# Learned estimates of DFT results for real and hypothetical materials (not simulated directly)

Calculations on amorphous HfO2-La2O3-SiO2-Al2O3 (17.1 mol% SiO2, 9.1 mol% La2O3 and 5.1 mol% Al2O3, balance HfO2) with ML-r2SCAN+rVV10 (remark: a learned potential made the glass) yield a formation energy of -3.6 eV/atom.

Calculations on Ir(111)/BAs(110) with ML-r2SCAN+rVV10 with HSE06 band edges yield an electron barrier of 1.5 eV.

With ML-r2SCAN, we obtain for the (100) surface of Cs2SnGe in I-4c2 a surface energy of 0.2 J/m2.

Calculations on NaGe3AsP2 in Pnma, orthorhombic with ML-HSE06 yield an estimated band gap of 1.6 eV.

Calculations on Pt3Ge2(001) [Pnma] deposited on BaAgP(11-20) [P63/mmc], coincidence cell 2 with ML-r2SCAN+rVV10 with HSE06 band edges (remark: this method failed a lab check) yield an electron barrier of 0.4 eV.

Calculations on a hydrogen interstitial defect in Ca2Si in Pnma, orthorhombic with ML-HSE06 (remark: further charges may be stable) yield a transition level above valence band (+1/0) of 0.4 eV.

Calculations on the (001) surface of Sn5Sb4Se11S2 in C2/m, monoclinic with ML-r2SCAN yield a surface energy of 0.1 J/m2.

Calculations on the (102) surface of Ti4NbAu3 in P4/mmm, tetragonal with ML-PBEsol yield a surface energy of 1.9 J/m2.

With ML-r2SCAN+rVV10, we obtain for MoO2F in P4/mbm, tetragonal an estimated band gap of 0.0 eV.

With ML-r2SCAN+rVV10, we obtain for CuAu(101)/LiGaO2(100) (remark: this method failed a lab check) a work of separation of 1.5 J/m².

With ML-r2SCAN, we obtain for amorphous Ge44S26As23Te7 (remark: a learned potential made the glass) a static dielectric constant of 20.

With ML-r2SCAN, we obtain for Sb in the Ta matrix (T = 800 K) a free energy of segregation to grain boundaries of -0.7 eV.

Calculations on the (100) surface of Mg9Ta2Zn6CoMo in Pmma with ML-RPBE yield an adsorption energy of N by RPBE of -1.0 eV.

Calculations on NbAlNiPd in P4/mmm with ML-r2SCAN+rVV10 yield a shear modulus of 65 GPa.

Calculations on KNb2Cl11 in P-1, triclinic with ML-r2SCAN+rVV10 yield a shear modulus of 7 GPa.